Estimated by a model fitted to DFT

rutile GeO2 (P42/mnm), B_Ge-Mg_Ge pair; ML-estimated HSE06; binding energy (positive if they attract) (B_Ge(-1) + Mg_Ge(-2) → B_Ge–Mg_Ge(-3)): -0.5 eV
α-quartz SiO2, Sc substituting for Si directly beside substitutional Mg on the Si site; surrogate HSE06; pair binding energy for a Fermi level at the valence band's top: 1.71 eV
bulk hexagonal BN, lanthanum substituting for boron next to a beryllium interstitial; surrogate HSE06; binding energy at E_F = mid-gap: 1.98 eV
m-HfO2, interstitial lithium paired with a sodium atom at an interstitial site; ML-predicted HSE06; binding energy (attraction positive) for Li_i(+1) + Na_i(+1) → Li_i–Na_i(+2): -0.07 eV
wurtzite AlN, nearest-neighbour configuration of a vacancy on the Al sublattice and P substituting for Al; estimated HSE06; binding energy (positive if they attract) (between neutral defects): 6.17 eV
α-Al2O3, Cl_O-Na_i complex; surrogate HSE06; binding energy (positive if they attract) (between neutral defects): 2.03 eV
wurtzite ZnO, Sc_Zn-V_O pair; surrogate HSE06; energy released by the reaction Sc_Zn(+1) + v_O(0) → Sc_Zn–v_O(+1): -0.37 eV
4H-SiC, Cl on Si's site next to P on Si's site; estimated HSE06; binding energy (positive if they attract) (Fermi level at the valence band's top): -1.43 eV
silicon, Cr_i interstitial next to a F_i interstitial; surrogate HSE06; charge-neutral pair binding energy: 1.73 eV
α-GaN, nearest-neighbor pair of substitutional Mn on the Ga sublattice and substitutional Ge on the Ga sublattice; ML-estimated HSE06; stabilization energy of the pair in Ge_Ga(+1) + Mn_Ga(-1) → Ge_Ga–Mn_Ga(0): 0.52 eV
germanium, As_Ge-Te_Ge complex; surrogate HSE06; energy lowering upon pairing, As_Ge(+1) + Te_Ge(+2) → As_Ge–Te_Ge(+3): -0.86 eV
Si2N2O (Cmc21), one Mo atom in place of a host Si atom adjacent to a single O atom replacing N; estimated HSE06; complex binding energy, Mo_Si(-1) + O_N(-1) → Mo_Si–O_N(-2): 1.06 eV